Rough figures, taken from calculations and perturbed at random.

The approximate r2SCAN+rVV10 data give the work of separation (WoS) for the cubic GeTe (100)/cubic GaAs (110) interface as 0.7 J m-2.
The entry for P63/mmc Pt2B(0001) on I4/m Ti4O5(100) records the approximate r2SCAN+rVV10 work of separation (WoS) as about 3.3 J m-2.
We report the approximate r2SCAN+rVV10 reversible work of separation per unit interface area for a stack of two HfTe$_{2}$ monolayers (remark: this method failed a lab check: work of separation) as 0.3 J m-2.
In approximate r2SCAN+rVV10, the work of separation (WoS) associated with the cubic SrMg (110)/cubic ZrMo$_{2}$ (110) interface is 1.9 J m-2.
Checked the approximate r2SCAN+rVV10 work of separation (WoS) for Fm-3m Ni(111) on Im-3m Mo(111) and got about 5.19 J m-2.
The work of separation (WoS) for the orthorhombic Sc$_{2}$Te$_{3}$ (001)/antifluorite K$_{2}$S (110) interface, according to approximate r2SCAN+rVV10, is about 0.09 J m-2.
Method: approximate r2SCAN+rVV10; property: work of separation (WoS); structure: the orthorhombic Fe$_{3}$Al$_{2}$Si$_{4}$ (010)/hexagonal NbB$_{2}$ (10-11) interface; value: about 2.5 J m-2.
